# Estimates from a network trained on simulations for known or invented materials (not calculations)

At the ML-r2SCAN+rVV10 level, Ir(111) on MoC(10−10) (tungsten carbide structure) (remark: this method failed a lab check) shows a work of separation of 5.09 J/m².

At the ML-r2SCAN+rVV10 level, AgMg(110) on BeAl2O4(101) (olivine structure) (remark: this method failed a lab check) shows a work of separation of 1.34 J/m².

At the ML-r2SCAN+rVV10 level, the Cd(0001)–TiAl-terminated Ti₃AlN(111) interface (remark: this method failed a lab check) shows a work of separation of 2.43 J/m².

According to ML-r2SCAN+rVV10, the Ag(001)–YSi(010) interface (remark: this method failed a lab check) has a work of separation of 1.82 J/m².

According to ML-r2SCAN+rVV10, the RuAl(110)–OsO₂(110) interface (remark: this method failed a lab check) has a work of separation of 2.78 J/m².

At the ML-r2SCAN+rVV10 level, Pb(111) on CaTiO3(100) (orthorhombic perovskite structure) (remark: this method failed a lab check) shows a work of separation of 0.48 J/m².

At the ML-r2SCAN+rVV10 level, the Ga(010)–CeO₂(111) interface (remark: this method failed a lab check) shows a work of separation of 1.21 J/m².

At the ML-r2SCAN+rVV10 level, the Au(111)–SnO(001) interface (remark: this method failed a lab check) shows a work of separation of 1.11 J/m².

According to ML-r2SCAN+rVV10, the Rh(001)–MoB(112) interface (remark: this method failed a lab check) has a work of separation of 5.09 J/m².

According to ML-r2SCAN+rVV10, the K(110)–ZrO2-terminated BaZrO₃(001) interface (remark: this method failed a lab check) has a work of separation of 0.61 J/m².

According to ML-r2SCAN+rVV10, the Co(0001)–Si-terminated V₃Si(111) interface (remark: this method failed a lab check) has a work of separation of 4.06 J/m².

At the ML-r2SCAN+rVV10 level, the Pt(111)–RuSi(110) interface (remark: this method failed a lab check) shows a work of separation of 4.24 J/m².

At the ML-r2SCAN+rVV10 level, the TiN(001)–C49-structured TiSi₂(111) interface (remark: this method failed a lab check) shows a work of separation of 1.47 J/m².

According to ML-r2SCAN+rVV10, the Y(0001)–S-terminated Ti₂SC(0001) interface (remark: this method failed a lab check) has a work of separation of 3.41 J/m².

At the ML-r2SCAN+rVV10 level, the Na(110)–MgF₂(101) interface (remark: this method failed a lab check) shows a work of separation of 0.39 J/m².

At the ML-r2SCAN+rVV10 level, the K(110)–tetragonal zirconia-structured ZrO₂(001) interface (remark: this method failed a lab check) shows a work of separation of 0.57 J/m².